ML-r²SCAN predicts that the (110) surface of CaCu2O3 in Pmmn (from the bulk band edges) has an ionization energy of 5.32 eV.
ML-r2SCAN+rVV10 predicts that the Tb₂Dy₄MgSe₁₀(111) surface in Fd3̄m, no. 227 (from the bulk band edges) (remark: 4f levels left out) has an ionization energy of 5.23 eV.
ML-r2SCAN+rVV10 gives the KDyZrTiSe₆(010) surface in C2/m, no. 12 (from the bulk band edges) (remark: 4f levels left out) an ionization energy of 5.23 eV.
ML-r²SCAN predicts that the BaFeMo₂O₈(101̄) surface in C2/m, no. 12 (from the bulk band edges) has an ionization energy of 5.32 eV.
ML-HSE06 predicts that the (101) surface of Sn2MnSeO6 in I4/m (from the bulk band edges) has an ionization energy of 5.74 eV.
ML-r²SCAN predicts that the SrNbAlHgO₆(101) surface in I4/m, no. 87 (from the bulk band edges) has an ionization energy of 5.82 eV.
ML-r²SCAN predicts that the (11-23) surface of KAcTe2 in R-3m (from the bulk band edges) has an ionization energy of 4.79 eV.
ML-r2SCAN+rVV10 predicts that the Ga₄GeC₄(101̄0) surface in P6₃mc, no. 186 (from the bulk band edges) has an ionization energy of 4.58 eV.
ML-HSE06 predicts that the CaTiWO₆(21̄1̄2) surface in P3̄1c, no. 163 (from the bulk band edges) has an ionization energy of 8.52 eV.
ML-HSE06 predicts that the (010) surface of GaNbO4 in P2/c (from the bulk band edges) has an ionization energy of 8.26 eV.
ML-r²SCAN predicts that the (100) surface of Ga5SbAs4 in Cmc21 (from the bulk band edges) has an ionization energy of 4.96 eV.
ML-r²SCAN gives the SrAlSbO₅(101̄) surface in C2/c, no. 15 (from the bulk band edges) an ionization energy of 7.08 eV.
ML-HSE06 gives the BeTa₂N₄(001) surface in Cmcm, no. 63 (from the bulk band edges) an ionization energy of 6.49 eV.
ML-r2SCAN+rVV10 gives the In₆Ge₂Bi₈Te₅Se₁₈(011̄2) surface in P3̄c1, no. 165 (from the bulk band edges) an ionization energy of 4.95 eV.
ML-r²SCAN predicts that the YZr₇Sc₆SbO₂₇(101̄2) surface in P6₃mc, no. 186 (from the bulk band edges) has an ionization energy of 6.64 eV.
ML-r2SCAN+U predicts that the Ba₂CePtO₆(100) surface in Fm3̄m, no. 225 (from the bulk band edges) has an ionization energy of 3.79 eV.
ML-HSE06 gives the KLi₂Bi(121) surface in Pmmn, no. 59 (from the bulk band edges) an ionization energy of 3.48 eV.
ML-r²SCAN predicts that the Y₃TaO₇(101̄0) surface in P6/m, no. 175 (from the bulk band edges) has an ionization energy of 6.29 eV.
ML-HSE06 gives the (10-1) surface of Ca2CoWO6 in P21/c (from the bulk band edges) an ionization energy of 6.75 eV.
ML-HSE06 gives the Al₂Ge₂O₇(101) surface in I4/mmm, no. 139 (from the bulk band edges) an ionization energy of 8.71 eV.
ML-r2SCAN+rVV10 predicts that the NaCd₂InS₄(001) surface in I4̄2m, no. 121 (from the bulk band edges) has an ionization energy of 5.69 eV.
ML-r²SCAN predicts that the GeTcO₃(213̄4) surface in R3̄, no. 148 (from the bulk band edges) has an ionization energy of 5.16 eV.
ML-HSE06 gives the Al₂SnO₅(100) surface in Cmcm, no. 63 (from the bulk band edges) an ionization energy of 7.54 eV.
ML-r2SCAN+rVV10 gives the MoSe₂S₅(112̄) surface in C2/c, no. 15 (from the bulk band edges) an ionization energy of 5.25 eV.
ML-r2SCAN+rVV10 gives the (001) surface of CsGeI3 in Pnma (from the bulk band edges) an ionization energy of 5.38 eV.
ML-HSE06 gives the TiMn₃(PO₄)₃(011) surface in Imma, no. 74 (from the bulk band edges) an ionization energy of 6.91 eV.
ML-HSE06 predicts that the (01-1) surface of Lu3Y13O24 in P1 (from the bulk band edges) has an ionization energy of 6.34 eV.
ML-HSE06 predicts that the Li₂CdSnS₄(210) surface in I4̄, no. 82 (from the bulk band edges) has an ionization energy of 7.02 eV.
ML-r²SCAN predicts that the Mg₃B₂N₄(111) surface in Pmm2, no. 25 (from the bulk band edges) has an ionization energy of 4.11 eV.
ML-HSE06 predicts that the InSb₂N₄Cl(201̄) surface in C2/m, no. 12 (from the bulk band edges) has an ionization energy of 6.85 eV.
ML-HSE06 predicts that the Li₃BeMnN₃(0001) surface in R3̄, no. 148 (from the bulk band edges) has an ionization energy of 3.68 eV.
ML-HSE06 predicts that the CaYMo₂O₆(121) surface in Pm, no. 6 (from the bulk band edges) has an ionization energy of 4.33 eV.